These calculated values have been blurred a little, so none is exact

| crystal | symmetry | case | functional | remark | result |
|---|---|---|---|---|---|
| GaN | - | substitutional Mn on the Ga site next to substitutional C on the Ga site | approximate DFT-HSE06 | - | association energy ((C_Ga–Mn_Ga)²⁺ from C_Ga⁺ + Mn_Ga⁺, energy released on pairing) 0.05 eV |
| AlN | - | Al-site vacancy next to substitutional Be on the Al site | approximate DFT-HSE06 | Be_Al–v_Al(+1) can rearrange into a lower defect; the host may rearrange around Be_Al–v_Al(+1); Be_Al–v_Al can rearrange into a lower defect; v_Al can rearrange into a lower defect | association energy ((Be_Al–V_Al)⁺ from Be_Al⁰ + V_Al⁺, energy released on pairing) 1.25 eV |
| MgO | Fm-3m | Al on Mg's site next to a vacancy of O | approximate DFT-HSE06 | - | association energy ((Al_Mg–V_O)⁺ from Al_Mg⁺ + V_O⁰, energy released on pairing) 0.13 eV |
| monoclinic Ga2O3 | - | substitutional N on the O site next to substitutional In on the Ga site | approximate DFT-HSE06 | In_Ga–N_O(+5) can rearrange into a lower defect; the host may rearrange around In_Ga–N_O(+5); In_Ga–N_O(+5) may not be converged | association energy ((In_Ga–N_O)⁵⁺ from In_Ga⁰ + N_O⁴⁺ + h⁺, energy released on pairing) -1.68 eV |
| monoclinic HfO2 | P2_1/c, #14 | substitutional In on the Hf site next to substitutional Ba on the Hf site | approximate DFT-HSE06 | the host may rearrange around Ba_Hf–In_Hf(0); the host may rearrange around Ba_Hf(+1); a lower state of Ba_Hf(+1) may be missing | association energy ((Ba_Hf–In_Hf)⁰ from Ba_Hf⁺ + In_Hf⁻, energy released on pairing) 0.99 eV |
| beta-Si3N4 | P63/m | C on N's site next to Ge on Si's site | approximate DFT-HSE06 | some electrons of C_N–Ge_Si(-3) may be the host's own | association energy ((C_N–Ge_Si)³⁻ from C_N⁻ + Ge_Si²⁻, energy released on pairing) -1.24 eV |
| m-O2Zr | - | F interstitial defect next to substitutional Cl on the O site | approximate DFT-HSE06 | F_i(+1) can rearrange into a lower defect; F_i can rearrange into a lower defect | association energy ((Cl_O–F_i)²⁺ from Cl_O⁺ + F_i⁺, energy released on pairing) 1.95 eV |
| α-quartz SiO2 | P3221 | S on O's site next to interstitial K | approximate DFT-HSE06 | S_O–K_i(+2) is lower with its parts further apart | association energy ((S_O–K_i)²⁺ from S_O⁺ + K_i⁺, energy released on pairing) -1.47 eV |
| quartz-type GeO2 | - | H interstitial defect next to a Ge-site vacancy | approximate DFT-HSE06 | v_Ge–H_i can rearrange into a lower defect; v_Ge can rearrange into a lower defect | association energy (neutral pair from neutral constituents, energy released on pairing) 4.57 eV |
| Ge | - | substitutional P next to substitutional P | approximate DFT-HSE06 | - | association energy ((P_Ge–P_Ge)⁺ from P_Ge⁺ + P_Ge⁺ + e⁻, energy released on pairing) -0.64 eV |
| diamond (C) | - | Mg-vacancy complex | approximate DFT-HSE06 | - | association energy ((Mg_C–V_C)⁻ from Mg_C⁻ + V_C⁰, energy released on pairing) 8.84 eV |
| bixbyite In2O3 | Ia-3 | C on O's site next to Si on In's site | approximate DFT-HSE06 | the host may rearrange around C_O–Si_In(+7); C_O–Si_In(+7) may not be converged; C_O(+6) may not be converged | association energy ((C_O–Si_In)⁷⁺ from C_O⁶⁺ + Si_In⁺, energy released on pairing) -0.02 eV |